Estimates from a network trained on simulations (not calculations):

crystal, theory, remark, result
"ZnCdSe (18.75% Zn)/gallium antimonide interface, strained to CdTe (001)", ML-HSE06 with spin–orbit coupling, this method failed a lab check, CBM of GaSb relative to Zn₀.₁₈₇₅Cd₀.₈₁₂₅Se 0.30 eV
"germanium/Al₀.₆₂₅Ga₀.₃₇₅As₀.₀₆₂₅Sb₀.₉₃₇₅ interface, strained to InAs (001)", ML-HSE06 with spin–orbit coupling, this method failed a lab check, CBM of Al₀.₆₂₅Ga₀.₃₇₅As₀.₀₆₂₅Sb₀.₉₃₇₅ relative to Ge 1.16 eV
"magnesium selenide/indium phosphide interface, strained to GaSb (001)", ML-HSE06 with spin–orbit coupling, this method failed a lab check, CBM of InP relative to MgSe -0.90 eV
"SiSn (6.25% Sn)/CdMgS (25% Cd) interface, strained to Si (110)", ML-HSE06 with spin–orbit coupling, this method failed a lab check, CBM of Cd₀.₂₅Mg₀.₇₅S relative to Si₀.₉₃₇₅Sn₀.₀₆₂₅ 0.31 eV
"In₀.₀₆₂₅Al₀.₉₃₇₅As₀.₂₅Sb₀.₇₅/Al₀.₉₃₇₅Ga₀.₀₆₂₅As₀.₂₅Sb₀.₇₅ interface, strained to InP (001)", ML-HSE06 with spin–orbit coupling, this method failed a lab check, CBM of Al₀.₉₃₇₅Ga₀.₀₆₂₅As₀.₂₅Sb₀.₇₅ relative to In₀.₀₆₂₅Al₀.₉₃₇₅As₀.₂₅Sb₀.₇₅ 0.00 eV
"InAlP (31.25% In)/GaAsP (6.25% P) interface, strained to InP (001)", ML-HSE06 with spin–orbit coupling, this method failed a lab check, CBM of GaAs₀.₉₃₇₅P₀.₀₆₂₅ relative to In₀.₃₁₂₅Al₀.₆₈₇₅P -0.24 eV
"In₀.₄₃₇₅Ga₀.₅₆₂₅As₀.₉₃₇₅Sb₀.₀₆₂₅/Hg₀.₀₆₂₅Cd₀.₈₁₂₅Mg₀.₁₂₅S₀.₈₁₂₅Se₀.₁₈₇₅ interface, strained to InP (001)", ML-HSE06 with spin–orbit coupling, this method failed a lab check, CBM of Hg₀.₀₆₂₅Cd₀.₈₁₂₅Mg₀.₁₂₅S₀.₈₁₂₅Se₀.₁₈₇₅ relative to In₀.₄₃₇₅Ga₀.₅₆₂₅As₀.₉₃₇₅Sb₀.₀₆₂₅ 0.10 eV
In0.9375Ga0.0625As/In0.75Al0.1875Ga0.0625As on GaAs(001), ML-HSE06 with spin–orbit coupling, this method failed a lab check, CBM of In₀.₇₅Al₀.₁₈₇₅Ga₀.₀₆₂₅As relative to In₀.₉₃₇₅Ga₀.₀₆₂₅As 0.30 eV
"SiGe (96.875% Ge)/SiGe (34.375% Ge) interface, strained to Si (001)", ML-HSE06 with spin–orbit coupling, this method failed a lab check, CBM of Si₀.₆₅₆₂₅Ge₀.₃₄₃₇₅ relative to Si₀.₀₃₁₂₅Ge₀.₉₆₈₇₅ -0.26 eV
In0.6875Al0.125Ga0.1875P/AlAs on InP(001), ML-HSE06 with spin–orbit coupling, this method failed a lab check, CBM of AlAs relative to In₀.₆₈₇₅Al₀.₁₂₅Ga₀.₁₈₇₅P 0.13 eV
"aluminum arsenide/In₀.₇₅Ga₀.₂₅As₀.₄₃₇₅P₀.₅₆₂₅ interface, strained to GaAs (001)", ML-HSE06 with spin–orbit coupling, this method failed a lab check, CBM of In₀.₇₅Ga₀.₂₅As₀.₄₃₇₅P₀.₅₆₂₅ relative to AlAs -0.39 eV
"ZnS₀.₆₂₅Se₀.₁₂₅Te₀.₂₅/Al₀.₅₆₂₅Ga₀.₄₃₇₅As₀.₃₇₅Sb₀.₆₂₅ interface, strained to InP (001)", ML-HSE06 with spin–orbit coupling, this method failed a lab check, CBM of Al₀.₅₆₂₅Ga₀.₄₃₇₅As₀.₃₇₅Sb₀.₆₂₅ relative to ZnS₀.₆₂₅Se₀.₁₂₅Te₀.₂₅ 0.51 eV
"InGaSb (12.5% In)/indium arsenide interface, strained to GaAs (110)", ML-HSE06 with spin–orbit coupling, this method failed a lab check, CBM of InAs relative to In₀.₁₂₅Ga₀.₈₇₅Sb -0.39 eV
"InAlP (37.5% In)/GaAsSb (75% Sb) interface, strained to GaAs (110)", ML-HSE06 with spin–orbit coupling, this method failed a lab check, CBM of GaAs₀.₂₅Sb₀.₇₅ relative to In₀.₃₇₅Al₀.₆₂₅P -0.04 eV
"germanium/MgSSe (18.75% Se) interface, strained to In₀.₃₁₂₅Al₀.₂₅Ga₀.₄₃₇₅As (110)", ML-HSE06 with spin–orbit coupling, this method failed a lab check, CBM of MgS₀.₈₁₂₅Se₀.₁₈₇₅ relative to Ge 0.71 eV
"AlGaSb (37.5% Al)/In₀.₀₆₂₅Al₀.₉₃₇₅As₀.₃₁₂₅Sb₀.₆₈₇₅ interface, strained to InAs (001)", ML-HSE06 with spin–orbit coupling, this method failed a lab check, CBM of In₀.₀₆₂₅Al₀.₉₃₇₅As₀.₃₁₂₅Sb₀.₆₈₇₅ relative to Al₀.₃₇₅Ga₀.₆₂₅Sb -0.05 eV
"AlGaAs (75% Al)/Al₀.₂₅In₀.₇₅As₀.₉₃₇₅P₀.₀₆₂₅ interface, strained to GaAs₀.₈₇₅P₀.₁₂₅ (001)", ML-HSE06 with spin–orbit coupling, this method failed a lab check, CBM of Al₀.₂₅In₀.₇₅As₀.₉₃₇₅P₀.₀₆₂₅ relative to Al₀.₇₅Ga₀.₂₅As -0.44 eV
GaAs/Zn0.1875Mg0.8125S on GaAs(001), ML-HSE06 with spin–orbit coupling, this method failed a lab check, CBM of Zn₀.₁₈₇₅Mg₀.₈₁₂₅S relative to GaAs 0.43 eV
In0.125Ga0.875Sb/AlAs0.25Sb0.75 on GaSb(001), ML-HSE06 with spin–orbit coupling, this method failed a lab check, CBM of AlAs₀.₂₅Sb₀.₇₅ relative to In₀.₁₂₅Ga₀.₈₇₅Sb 0.36 eV
Ge/In0.6875Ga0.3125P on InP(110), ML-HSE06 with spin–orbit coupling, this method failed a lab check, CBM of In₀.₆₈₇₅Ga₀.₃₁₂₅P relative to Ge 0.32 eV
"AlGaAs (62.5% Al)/indium antimonide interface, strained to GaP (110)", ML-HSE06 with spin–orbit coupling, this method failed a lab check, CBM of InSb relative to Al₀.₆₂₅Ga₀.₃₇₅As -0.65 eV
Si0.09375Ge0.90625/Al0.1875Ga0.8125As on GaAs(001), ML-HSE06 with spin–orbit coupling, this method failed a lab check, CBM of Al₀.₁₈₇₅Ga₀.₈₁₂₅As relative to Si₀.₀₉₃₇₅Ge₀.₉₀₆₂₅ 0.09 eV
"MgZnO (6.25% Mg)/InGaN (12.5% In) interface, strained to Al₀.₃₇₅Ga₀.₆₂₅N (0001)", ML-HSE06 with spin–orbit coupling, this method failed a lab check, CBM of In₀.₁₂₅Ga₀.₈₇₅N relative to Mg₀.₀₆₂₅Zn₀.₉₃₇₅O -0.10 eV
"In₀.₃₇₅Ga₀.₆₂₅As₀.₈₁₂₅Sb₀.₁₈₇₅/AlAsSb (62.5% Sb) interface, strained to InP (001)", ML-HSE06 with spin–orbit coupling, this method failed a lab check, CBM of AlAs₀.₃₇₅Sb₀.₆₂₅ relative to In₀.₃₇₅Ga₀.₆₂₅As₀.₈₁₂₅Sb₀.₁₈₇₅ 0.81 eV
"HgCdSe (18.75% Hg)/In₀.₆₂₅Al₀.₃₇₅As₀.₇₅Sb₀.₂₅ interface, strained to In₀.₇₅Al₀.₂₅As (001)", ML-HSE06 with spin–orbit coupling, this method failed a lab check, CBM of In₀.₆₂₅Al₀.₃₇₅As₀.₇₅Sb₀.₂₅ relative to Hg₀.₁₈₇₅Cd₀.₈₁₂₅Se 0.60 eV
"cadmium selenide/InAs₀.₁₂₅P₀.₇₅Sb₀.₁₂₅ interface, strained to ZnTe (001)", ML-HSE06 with spin–orbit coupling, this method failed a lab check, CBM of InAs₀.₁₂₅P₀.₇₅Sb₀.₁₂₅ relative to CdSe 0.06 eV
In0.3125Ga0.6875Sb/GaAs on InAs0.3125P0.6875(001), ML-HSE06 with spin–orbit coupling, this method failed a lab check, CBM of GaAs relative to In₀.₃₁₂₅Ga₀.₆₈₇₅Sb -0.53 eV
"SiGe (81.25% Ge)/In₀.₃₁₂₅Al₀.₆₈₇₅As₀.₇₅P₀.₂₅ interface, strained to Ge (110)", ML-HSE06 with spin–orbit coupling, this method failed a lab check, CBM of In₀.₃₁₂₅Al₀.₆₈₇₅As₀.₇₅P₀.₂₅ relative to Si₀.₁₈₇₅Ge₀.₈₁₂₅ 0.06 eV
"In₀.₁₈₇₅Al₀.₈₁₂₅As₀.₇₅P₀.₂₅/In₀.₁₈₇₅Al₀.₀₆₂₅Ga₀.₇₅As₀.₂₅P₀.₇₅ interface, strained to AlAs₀.₅P₀.₅ (110)", ML-HSE06 with spin–orbit coupling, this method failed a lab check, CBM of In₀.₁₈₇₅Al₀.₀₆₂₅Ga₀.₇₅As₀.₂₅P₀.₇₅ relative to In₀.₁₈₇₅Al₀.₈₁₂₅As₀.₇₅P₀.₂₅ 0.40 eV
"AlAsP (31.25% P)/Al₀.₃₁₂₅Ga₀.₆₈₇₅As₀.₇₅P₀.₂₅ interface, strained to Al₀.₈₁₂₅Ga₀.₁₈₇₅P (110)", ML-HSE06 with spin–orbit coupling, this method failed a lab check, CBM of Al₀.₃₁₂₅Ga₀.₆₈₇₅As₀.₇₅P₀.₂₅ relative to AlAs₀.₆₈₇₅P₀.₃₁₂₅ 0.36 eV
"InGaAs (56.25% In)/InAlAs (56.25% In) interface, strained to Ge (001)", ML-HSE06 with spin–orbit coupling, this method failed a lab check, CBM of In₀.₅₆₂₅Al₀.₄₃₇₅As relative to In₀.₅₆₂₅Ga₀.₄₃₇₅As 0.45 eV
In0.125Al0.8125Ga0.0625N/In0.3125Al0.1875Ga0.5N on ZnO(0001), ML-HSE06 with spin–orbit coupling, this method failed a lab check, CBM of In₀.₃₁₂₅Al₀.₁₈₇₅Ga₀.₅N relative to In₀.₁₂₅Al₀.₈₁₂₅Ga₀.₀₆₂₅N -1.14 eV